At the ML-DFT-r2SCAN level, a dilute W impurity in rhodium [Fm-3m, cubic] shows a dissolution energy from the elemental solute of -1.14 eV.

At the ML-DFT-r2SCAN level, ScAgC2 [I4/mmm, tetragonal] shows a predicted band gap Eg of 0.00 eV.

At the ML-DFT-HSE06 level, Ca3Ni3WO8 [Fmm2] shows a predicted band gap Eg of 1.34 eV.

At the ML-DFT-r2SCAN level, SrZn2N2(0001) surface [P-3m1, trigonal] (from the bulk band edges) shows an IP of 4.08 eV.

According to ML-r2SCAN+rVV10, glassy Te-Sb-In (42 at.% Sb and 12 at.% In, balance Te) (remark: a learned potential made the glass) has a mass density of 5.98 g cm⁻³.

According to ML-DFT-r2SCAN, a Pd2Ge/BP (110) Schottky contact has an energy per unit interface area of 1.83 J m-2.

According to ML-DFT-r2SCAN, La4Rh3 on GaN(000-1) has an energy per unit interface area of 0.70 J m-2.

According to ML-DFT-r2SCAN, Mg3Ac7S13I [F-43c, cubic] has a me* of 0.57 m_e.

According to ML-DFT-r2SCAN, Ca5GaSi2 [I4/mcm, tetragonal] has a ħω_p of 1.86 eV.

According to ML-r2SCAN+rVV10 with HSE06 band edges, cubic KF (100)/tetragonal ZnF2 (101) has a VBO (KF − ZnF2) of 0.12 eV.

At the ML-r2SCAN+rVV10 with HSE06 band edges level, the hexagonal Os (0001)/cubic HoNiSb (110) interface (remark: this method failed a lab check; 4f levels left out) shows an n-SBH of 0.07 eV.

According to ML-r2SCAN+D3, glassy Se-As-Si-Ge (23 at.% As, 17 at.% Si and 9 at.% Ge, balance Se) (remark: a learned potential made the glass) has a form. energy of -0.19 eV/atom.